Formula & Space group & Case & Method & Remark & Result \\
\hline
melt-quenched amorphous TiO2-P2O5-MgO (molar ratio 67.8:14.9:17.2) & - & - & ML-r2SCAN with HSE06's shift & a learned potential made the glass; this method failed a lab check & estimated Tauc gap 4.21 eV \\
ordered MgSe0.5S0.5 & P-4m2, no. 115 & (112) face & ML-r²SCAN & - & E_surf 0.61 J m-2 \\
amorphous Si10Sb11Se79 & - & - & ML-r2SCAN+D3 & a learned potential made the glass & E_form -0.12 eV per atom \\
Ag2BeSnS4 & I-4, no. 82 & point defect Sb_Sn & ML-r2SCAN with HSE06 band edges & further charges may be stable & (0/+) CTL above the VBM 1.21 eV \\
amorphous C52Si32H9B7 at 2.695 g/cm³ & - & - & ML-r2SCAN+rVV10 & a learned potential made the glass & E_form 0.22 eV per atom \\
PbCu2SiSe4 & P3121 & Se vacancy & ML-HSE06 & further charges may be stable & (-/0) CTL above the VBM 1.36 eV \\
Mn2Co9Ge2Rh7 & R-3m, no. 166 & (01-18) face & ML-r²SCAN & - & E_surf 2.02 J m-2 \\
Au2GaNi2 & Pmmn, no. 59 & - & ML-r2SCAN+rVV10 & - & formation enthalpy -0.10 eV per atom \\
BaPt(BS3)2 & R-3 & - & ML-r²SCAN & - & static k value 11.9 \\
KZrTcSF10 & P4/nmm, no. 129 & point defect F_i & ML-r2SCAN with HSE06 band edges & further charges may be stable & (-/0) CTL above the VBM 1.72 eV \\
RuAs & Pnma & Ru and As on each other's sites, charge: 0 & ML-r²SCAN & - & defect formation energy E_form of a closely spaced antisite pair 3.61 eV \\
LaAl0.25Lu0.75O3/KTaO3 on LaGa0.5Sc0.5O3(001) & - & - & an ML model of a dielectric-dependent hybrid+SOC & this method failed a lab check & valence band offset (LaAl0.25Lu0.75O3 relative to KTaO3) 0.57 eV \\